Estimates for ideal, clean interfaces

estimated r2SCAN+rVV10 gives LaCd(100) [Pm-3m] on top of TiC(100) [Fm-3m] a work of separation of 2.25 J/m².

estimated r2SCAN+rVV10 predicts that In(101) [I4/mmm] on top of LaRhO3(110) [Pnma] (remark: this method failed a lab check: work of separation) has a work of separation of 2.23 J/m².

estimated r2SCAN+rVV10 gives IrSi(101) [Pnma] on top of YMg(110) [Pm-3m] a work of separation of 3.23 J/m².

estimated r2SCAN+rVV10 gives V(110)/rutile-structured TiO2(101) (remark: this method failed a lab check: a work of adhesion's change between two substrates) a work of separation of 3.19 J/m².

estimated r2SCAN+rVV10 gives Nb(110) [Im-3m] on top of FeAl6(111) [Cmcm] a work of separation of 3.61 J/m².

estimated r2SCAN+rVV10 predicts that Pd4S(110) [P-42_1c] on top of Cu6Sn5(001) [C2/c] has a work of separation of 3.35 J/m².

estimated r2SCAN+rVV10 predicts that La(0001) [P6_3/mmc] on top of HgF2(111) [Fm-3m] (remark: this method failed a lab check: work of separation) has a work of separation of 6.45 J/m².

estimated r2SCAN+rVV10 predicts that SrZn2As2(10-11) [P-3m1] on top of PbS(100) [Fm-3m] has a work of separation of 0.8 J/m².

estimated r2SCAN+rVV10 predicts that NbN(100) [Fm-3m] on top of CdSe(100) [F-43m] (remark: this method failed a lab check: work of separation) has a work of separation of 0.95 J/m².

estimated r2SCAN+rVV10 predicts that Fe(110)/MgTiO3(0001) (remark: this method failed a lab check: a work of adhesion's change between two substrates) has a work of separation of 0.99 J/m².

estimated r2SCAN+rVV10 gives Cmcm Nb2B3(010) on C2/c Y2GeO5(10-1) (remark: this method failed a lab check: work of separation) a work of separation of 2.26 J/m².

estimated r2SCAN+rVV10 predicts that CoSn2(110) [I4/mcm] on top of Cs2P3(111) [Fmmm] (remark: this method failed a lab check: work of separation) has a work of separation of 0.46 J/m².

estimated r2SCAN+rVV10 gives In(101)/diamond-structured C(001) (remark: this method failed its lab check) a work of separation of 1.62 J/m².

estimated r2SCAN+rVV10 gives Ru(10-10) [P6_3/mmc] on top of ZnCl2(100) [Pna2_1] (remark: this method failed a lab check: work of separation) a work of separation of 1.3 J/m².

estimated r2SCAN+rVV10 predicts that Fm-3m Al(110) on I4/mcm Ta2B(101) has a work of separation of 3.99 J/m².

estimated r2SCAN+rVV10 predicts that ZrPtGe(100) [Pnma] on top of ZrMo2(100) [Fd-3m] has a work of separation of 4.05 J/m².